Read every value below as a machine-learned estimate of what the stated method would give, not as a calculation or measurement. Some random noise has been added.

At the estimated r2SCAN+rVV10 level, the relaxed work of separation (cost per unit area of detaching the film, with the impurity on the more favourable face) for Ir(111) on wurtzite-structured ZnO(10-10) with an amount of carbon equivalent to 0.19 ML between them (remark: this method failed a lab check: a work of adhesion's change between two substrates) is about 1.9 J/m².
The relaxed interfacial work of separation that estimated DFT-r2SCAN assigns to Ru(0001) on rutile-structured RuO2(110) with 5.1 aluminum atoms per square nanometre where the two meet (remark: not checked against measurements) is 1.0 J/m².
Q: What is the estimated DFT-r2SCAN work of separation for Cu(001)/Al2O3(11-20) (corundum type) with a sheet density of 9.8e14 sulfur atoms per cm² between film and substrate (remark: not checked against measurements)? A: 0.19 J/m².
The estimated r2SCAN+rVV10 result for the work of adhesion (energy per area to part the interface into relaxed surfaces, leaving the impurity where the energy is lower) of the interface between Ag(111) and TaN-ended ε-Fe2N-structured Ta2N(-12-11) containing 6.9e14 atoms/cm² of carbon (remark: this method has passed no lab check, and failed one on pairs that react) is about 1.3 J/m².
The film-substrate work of separation (including relaxation, with the impurity remaining on the surface where it is more stable) that estimated r2SCAN+rVV10 assigns to an interface holding 9.6 hydrogen atoms per square nanometre between Au(111) and A-type sesquioxide-structured La2O3(0001) (remark: this method failed a lab check: a work of adhesion's change between two substrates) is about 0.7 J/m².
The table lists the estimated r2SCAN+rVV10 relaxed film-substrate work of separation for orthorhombic perovskite-structured LaScO3(010) covered first with 7.6e14 chlorine atoms per square centimetre and then with Bi(0001) (remark: this method failed a lab check: a work of adhesion's change between two substrates) as 1.5 J/m².
Modelling Nb(110) in contact with FeB-structured HfSi(210) across an interface containing fluorine impurities at 3.8e14 cm⁻² (remark: this method has passed no lab check, and failed one on pairs that react) with estimated r2SCAN+rVV10, one finds that the work of separation (relaxed separated slabs minus the joined interface, per unit area, with the impurity on its preferred side) is 2.4 J/m².
For the TiN(001)/rhenium diboride-structured ReB2(11-20) junction incorporating 8.0 atoms of hydrogen per square nanometre (remark: this method has passed no lab check, and failed one on pairs that react), the relaxed separation work (lower of the values for leaving the impurity on the film or on the substrate) expected from estimated r2SCAN+rVV10 is 1.40 J/m².
[estimated r2SCAN+rVV10] The separation energy per unit area (after relaxation, impurity kept on the side that minimizes the energy) for an overlayer of Ir(111) on Fe2P-structured Pd2Si(11-21) with nitrogen at an areal density of 13.2 nm^-2 at the buried interface (remark: this method has passed no lab check, and failed one on pairs that react) is 1.3 J/m².
Modelling the Fe(110)/BaO-ended cubic perovskite-structured BaSnO3(001) junction incorporating zirconium at 0.78 monolayer coverage (remark: not checked against measurements) with estimated DFT-r2SCAN, one finds that the work of separation is 1.5 J/m².
The short answer is that the estimated r2SCAN+rVV10 work of separation for rhombohedral trifluoride-structured AlF3(01-12) coated with Au(111), with nitrogen at 4.2 atoms per nm² at the boundary (remark: this method failed a lab check: a work of adhesion's change between two substrates) is 0.4 J/m².
According to estimated DFT-r2SCAN, the relaxed film-substrate work of separation for La(001) in contact with B-ended aluminium diboride-structured TiB2(0001) across an interface containing boron impurities at 7.4e14 cm⁻² (remark: not checked against measurements) equals about 3.1 J/m².
